crystal  symmetry  method  mean longitudinal polar phonon [meV]
C14H13BrN2PdS  P-1  ML-r2SCAN+rVV10 and r2SCAN  27.6
ordered In0.25Al0.75P  Cm  ML-r2SCAN  54.5